1. orthorhombic RuAs2(010)/orthorhombic OsSb2(110) junction: ML-r²SCAN+rVV10 with HSE06 band edges valence band lineup (RuAs2 measured from OsSb2) -0.18 eV
2. cubic KZnF3(110)/cubic NbRuSb(110) junction: ML-r²SCAN+rVV10 with HSE06 band edges valence band lineup (KZnF3 measured from NbRuSb) -4.35 eV
3. cubic SiC2N4(110)/rhombohedral SbI3(01-12) junction: ML-r²SCAN+rVV10 with HSE06 band edges valence band lineup (SiC2N4 measured from SbI3) -1.18 eV
4. Pnma MoO3(100) on Ibam Ba2ZnSb2(010): ML-r²SCAN+rVV10 with HSE06 band edges valence band lineup (MoO3 measured from Ba2ZnSb2) -2.95 eV
5. tetragonal AgGaSe2(103)/cubic CdTe(111)B junction: ML-r²SCAN+rVV10 with HSE06 band edges valence band lineup (AgGaSe2 measured from CdTe) -0.15 eV
6. tetragonal Ba2SnO4(001)/monoclinic Cu2GeS3(010) junction: ML-r²SCAN+rVV10 with HSE06 band edges valence band lineup (Ba2SnO4 measured from Cu2GeS3) -1.79 eV
7. Cmcm Sr3Sn2O7(100) on P4mm PbTiO3(100): ML-r²SCAN+rVV10 with HSE06 band edges valence band lineup (Sr3Sn2O7 measured from PbTiO3) -1.21 eV
8. tetragonal ZnSiAs2(110)/cubic ErNiSb(110) junction: ML-r²SCAN+rVV10 with HSE06 band edges (remark: 4f levels left out) valence band lineup (ZnSiAs2 measured from ErNiSb) -0.40 eV